{"compound": "Ag2In2SeTe3", "space_group": "No. 5", "method": "ML-r2SCAN+rVV10", "energy distance from the lowest conduction band to the next [eV]": 1.67}
{"compound": "CaVZnGe2S9", "space_group": "No. 15", "method": "ML-r²SCAN", "energy distance from the lowest conduction band to the next [eV]": 0.04}
{"compound": "CsK2BeH5", "space_group": "I4/mcm", "method": "ML-r²SCAN", "energy distance from the lowest conduction band to the next [eV]": 0.40}
{"compound": "Fe2(Se2O5)(SeO3)2", "space_group": "No. 7", "method": "ML-r²SCAN", "energy distance from the lowest conduction band to the next [eV]": 0.02}
{"compound": "Sr3YB9O18", "space_group": "No. 82", "method": "ML-r²SCAN", "energy distance from the lowest conduction band to the next [eV]": 0.61}
{"compound": "TlBe2(ScO3)F2", "space_group": "R32", "method": "ML-r²SCAN", "energy distance from the lowest conduction band to the next [eV]": 0.80}
{"compound": "N2F6S2", "space_group": "No. 14", "method": "ML-r2SCAN+rVV10", "energy distance from the lowest conduction band to the next [eV]": 0.04}
{"compound": "K10Ca2U6Mo2O31", "space_group": "No. 2", "method": "ML-r²SCAN", "energy distance from the lowest conduction band to the next [eV]": 0.03}
{"compound": "Ra2SrO6", "space_group": "No. 140", "method": "ML-r²SCAN", "energy distance from the lowest conduction band to the next [eV]": 0.26}
{"compound": "Cs2LiBr3", "space_group": "No. 71", "method": "ML-r2SCAN+rVV10", "energy distance from the lowest conduction band to the next [eV]": 0.80}
{"compound": "Tl3Y3HfS8", "space_group": "R-3m", "method": "ML-r2SCAN+rVV10", "energy distance from the lowest conduction band to the next [eV]": 0.10}
{"compound": "C16H24CaN6O10S4", "space_group": "No. 2", "method": "ML-r2SCAN+rVV10", "energy distance from the lowest conduction band to the next [eV]": 0.05}